Values estimated by a neural network for materials that may not exist (not first-principles results):

I4/mmm In(110) on P42/mnm RuO2(100)
functional: ML-r2SCAN+rVV10 with HSE06 band edges
remark: this method failed a lab check
E<sub>c</sub> − E<sub>F</sub> at the interface: 0.4 eV

body-centered cubic Li(100)/orthorhombic ScAlN<sub>2</sub>(010) [wurtzite (10-10)] Schottky contact
functional: ML-r2SCAN+rVV10 with HSE06 band edges
remark: this method failed a lab check
E<sub>c</sub> − E<sub>F</sub> at the interface: 1.7 eV